A fitted model's guesses for real and hypothetical materials:

RhAl₅ in I4/mcm; ML-r²SCAN; imaginary part of the dielectric constant due to interband transitions at 5 eV: 8.8
Ti₂Rh₅GaN₂ in P4/mbm; ML-r²SCAN; imaginary part of the dielectric constant due to interband transitions at 5 eV: 9.8
K2PdAl in Fmmm; ML-r²SCAN; imaginary part of the dielectric constant due to interband transitions at 5 eV: 1.56
Y₃MnZn₇Co₇Ag₄ in P1; ML-r²SCAN; imaginary part of the dielectric constant due to interband transitions at 5 eV: 6.09
HfSc2Cu9 in P2/m; ML-r²SCAN; imaginary part of the dielectric constant due to interband transitions at 5 eV: 7.98
MgZn₆Ga₆ in P6/mmm; ML-r²SCAN; imaginary part of the dielectric constant due to interband transitions at 5 eV: 1.78
In₃FeN in Pm3̄m; ML-r²SCAN; imaginary part of the dielectric constant due to interband transitions at 5 eV: 6.61
Ir₂AsO₅ in P2₁/c; ML-r²SCAN; imaginary part of the dielectric constant due to interband transitions at 5 eV: 5.01
C₃MnRu₂ in Cmmm; ML-r²SCAN; imaginary part of the dielectric constant due to interband transitions at 5 eV: 11.6
Ti₅Ir₆Ni in Immm; ML-r²SCAN; imaginary part of the dielectric constant due to interband transitions at 5 eV: 12.9
LaPd₃PtB in P2/m; ML-r²SCAN; imaginary part of the dielectric constant due to interband transitions at 5 eV: 7.45
HfPt₆Al₅ in Immm; ML-r²SCAN; imaginary part of the dielectric constant due to interband transitions at 5 eV: 8.21
MnCo₄Ni in F4̄3m; ML-r²SCAN; imaginary part of the dielectric constant due to interband transitions at 5 eV: 5.68
La₆PAs₂Te₃ in C2/m; ML-r2SCAN+rVV10; imaginary part of the dielectric constant due to interband transitions at 5 eV: 9.1
TaTi₆Cu₁₄Pd₁₆Se₄₂ in Cmcm; ML-r2SCAN+rVV10; imaginary part of the dielectric constant due to interband transitions at 5 eV: 5.46
PdNAuSn₂ in P4/nmm; ML-r²SCAN; imaginary part of the dielectric constant due to interband transitions at 5 eV: 7.28
HgAu₂GeAl in P3m1; ML-r²SCAN; imaginary part of the dielectric constant due to interband transitions at 5 eV: 4.33
TiNb₂Be₃ in I4/m; ML-r²SCAN; imaginary part of the dielectric constant due to interband transitions at 5 eV: 9.0
PdPtCuSn in F4̄3m; ML-r²SCAN; imaginary part of the dielectric constant due to interband transitions at 5 eV: 6.85
Mg6GaAl2 in Immm; ML-r²SCAN; imaginary part of the dielectric constant due to interband transitions at 5 eV: 1.28
Nb2CoCu in P4/mmm; ML-r²SCAN; imaginary part of the dielectric constant due to interband transitions at 5 eV: 11.1
Ca2AuZn3In4 in P-4m2; ML-r²SCAN; imaginary part of the dielectric constant due to interband transitions at 5 eV: 4.13
CuGe2Se4 in P-42m; ML-r2SCAN+rVV10; imaginary part of the dielectric constant due to interband transitions at 5 eV: 9.0
Ca₇ScSi₈Rh₄ in Immm; ML-r²SCAN; imaginary part of the dielectric constant due to interband transitions at 5 eV: 6.21
ZrCu₂Sn₂Pt₅ in Cc; ML-r²SCAN; imaginary part of the dielectric constant due to interband transitions at 5 eV: 9.0
LaIrAuMg₂ in P4/nmm; ML-r²SCAN; imaginary part of the dielectric constant due to interband transitions at 5 eV: 5.10
Sr4AlPt3 in Pmm2; ML-r²SCAN; imaginary part of the dielectric constant due to interband transitions at 5 eV: 3.89
Zr₆Ru₅Ir in Immm; ML-r²SCAN; imaginary part of the dielectric constant due to interband transitions at 5 eV: 14.4
PtCuSn in Cmce; ML-r²SCAN; imaginary part of the dielectric constant due to interband transitions at 5 eV: 8.17
CuCaO₄ in C2/m; ML-r²SCAN; imaginary part of the dielectric constant due to interband transitions at 5 eV: 1.52
FeMnRhIn in F4̄3m; ML-r²SCAN; imaginary part of the dielectric constant due to interband transitions at 5 eV: 7.30
Zr₂Ni₂Cu in C2/c; ML-r²SCAN; imaginary part of the dielectric constant due to interband transitions at 5 eV: 8.5